Surrogate-model predictions

1. film of PrMg(100) (Pm3̄m) on Co₂AlSi₂(011̄1) (P3̄m1): ML-r²SCAN+rVV10 work of separation 2.86 J/m2